Neural-network predictions for known or invented materials (not calculations).

With ML-r2SCAN, we obtain for Li<sub>4</sub>Be<sub>3</sub>(PO<sub>4</sub>)<sub>3</sub>Br sodalite a largest harvesting figure of 0.33 GPa.
With ML-r2SCAN, we obtain for Hf<sub>2</sub>Cu<sub>2</sub>GaSb (#122) a largest harvesting figure of 0.73 GPa.
With ML-r2SCAN+rVV10 and r2SCAN, we obtain for SrGa<sub>2</sub>Te<sub>2</sub>Se<sub>2</sub> (#5) a largest harvesting figure of 1.06 GPa.
Calculations on SrDyNi<sub>4</sub>O<sub>7</sub> (#43) with ML-r2SCAN+U and HSE06 yield a largest harvesting figure of 5.46 GPa.
Calculations on NbBrClO (#9) with ML-r2SCAN+rVV10 and r2SCAN yield a largest harvesting figure of 8.90 GPa.
With ML-r2SCAN+rVV10 and HSE06, we obtain for Mg12Mn3Sn2Se7S12 (I-4) a largest harvesting figure of 1.22 GPa.
Calculations on RaAg<sub>2</sub>TiS<sub>4</sub> (#23) with ML-r2SCAN yield a largest harvesting figure of 0.46 GPa.
Calculations on Ba<sub>4</sub>YLu<sub>3</sub>I<sub>4</sub>O<sub>24</sub> (#4) with ML-r2SCAN+U and HSE06 yield a largest harvesting figure of 1.21 GPa.
Calculations on AgInZrTe4 (I-4) with ML-r2SCAN+rVV10 and r2SCAN yield a largest harvesting figure of 0.35 GPa.
Calculations on Cu<sub>2</sub>InGaS<sub>4</sub> (#82) with ML-r2SCAN yield a largest harvesting figure of 0.55 GPa.
With ML-r2SCAN+rVV10 and r2SCAN, we obtain for Ag<sub>3</sub>Sb<sub>3</sub>Te<sub>2</sub>Se<sub>3</sub>S (#9) a largest harvesting figure of 0.58 GPa.
Calculations on Li<sub>3</sub>CaScBiSbAt<sub>3</sub> (#44) with ML-r2SCAN+rVV10 and r2SCAN yield a largest harvesting figure of 0.34 GPa.
With ML-r2SCAN+rVV10 and r2SCAN, we obtain for Co<sub>2</sub>Ni<sub>3</sub>P<sub>6</sub>S<sub>20</sub> (#5) a largest harvesting figure of 0.24 GPa.
With ML-r2SCAN+rVV10 and r2SCAN, we obtain for BaCaMgAs<sub>2</sub> (#36) a largest harvesting figure of 3.64 GPa.
Calculations on HgNaF<sub>6</sub> (#149) with ML-r2SCAN yield a largest harvesting figure of 0.24 GPa.
Calculations on PbP<sub>2</sub>S<sub>6</sub> (#146) with ML-r2SCAN+rVV10 and r2SCAN yield a largest harvesting figure of 0.86 GPa.
With ML-r2SCAN+rVV10 and r2SCAN, we obtain for Rb<sub>3</sub>BiS<sub>3</sub> (#198) a largest harvesting figure of 0.00 GPa.
With ML-r2SCAN, we obtain for MgZnBeO<sub>3</sub> (#36) a largest harvesting figure of 20.65 GPa.
Calculations on Ag<sub>2</sub>Ga<sub>2</sub>SiS<sub>6</sub> (#9) with ML-r2SCAN yield a largest harvesting figure of 0.89 GPa.
With ML-r2SCAN, we obtain for Bi<sub>7</sub>InV<sub>24</sub>O<sub>72</sub> (#5) a largest harvesting figure of 0.76 GPa.
With ML-r2SCAN+U and HSE06, we obtain for GdCr<sub>3</sub>(GaO<sub>3</sub>)<sub>4</sub> (#155) a largest harvesting figure of 3.46 GPa.
Calculations on K<sub>3</sub>N<sub>3</sub>Se (#187) with ML-r2SCAN yield a largest harvesting figure of 0.72 GPa.
With ML-r2SCAN, we obtain for SrCdS<sub>2</sub> (#8) a largest harvesting figure of 5.80 GPa.
With ML-r2SCAN, we obtain for Sr<sub>4</sub>Be<sub>3</sub>Si<sub>3</sub>O<sub>12</sub>S (#218) a largest harvesting figure of 1.10 GPa.
Calculations on BeZnHg2Pb2S6 (I-42d) with ML-r2SCAN yield a largest harvesting figure of 2.53 GPa.
With ML-r2SCAN, we obtain for Li<sub>4</sub>Be<sub>3</sub>(PO<sub>4</sub>)<sub>3</sub>F (#218) a largest harvesting figure of 0.22 GPa.
With ML-r2SCAN, we obtain for Cu<sub>2</sub>CaO<sub>3</sub> (#9) a largest harvesting figure of 4.36 GPa.
Calculations on K<sub>3</sub>SbS<sub>3</sub> (#198) with ML-r2SCAN+rVV10 and r2SCAN yield a largest harvesting figure of 0.00 GPa.
With ML-r2SCAN, we obtain for Ba<sub>3</sub>Pb<sub>2</sub>(AgO<sub>3</sub>)<sub>3</sub>Br (#20) a largest harvesting figure of 0.16 GPa.
Calculations on MgTa<sub>2</sub>O<sub>6</sub> (#31) with ML-r2SCAN+U and HSE06 yield a largest harvesting figure of 27.74 GPa.
Calculations on CaLaGa<sub>3</sub>OS<sub>6</sub> (#4) with ML-r2SCAN yield a largest harvesting figure of 0.61 GPa.
With ML-r2SCAN, we obtain for Be<sub>8</sub>TeSe<sub>7</sub> (#216) a largest harvesting figure of 1.02 GPa.